Machine-learning estimates, not calculations

At the ML-predicted HSE06 level, a pair made of hafnium-site magnesium and the manganese interstitial in monoclinic HfO2 (remark: shallow levels aren't counted) shows a transition level ε(3-/2-) measured from the VBM of 5.05 eV.